Estimates, from a fitted model

# ML-estimated tensile modulus [gigapascals]; ML-estimated Debye temperature [K]; ML-estimated bulk modulus [GPa]; ML-estimated melting point [kelvins]; ML-estimated enthalpy of formation from the elements [eV/at.]
C4 Hf1 O1 Ti4: 413 700 230 3072 -1.4
La0.84Ho2.16NbO7: 192 430 140 2304 -3.6
Pr0.94Sm0.06B5.87: 259 670 170 2892 -0.49
In2 Zr3: 128 260 100 1769 -0.43
La2 O6 Sr3: 122 360 90 2207 -3.3
SrFeSn: 70 240 50 1336 -0.34
Si4 Zr5: 228 450 140 2462 -1.0
Al0.8Co6.32W0.836Mo0.044: 267 460 210 1542 -0.09
Cd3 Hf2 S7: 65 230 65 1441 -1.3
Se3 Tl2: 23.7 130 22 645 -0.23
Ca1 Cu3 O12 Si4: 187 640 150 1556 -2.5
Be1 Ca1 Ni2 Sb2: 107 310 90 1318 -0.53
Na2Co2As2O: 78 270 60 1102 -0.76
Tb2B6Ni3: 283 550 180 1925 -0.61
Ba1 Mn1 N3 [Cmcm, no. 63]: 97 330 75 1252 -0.51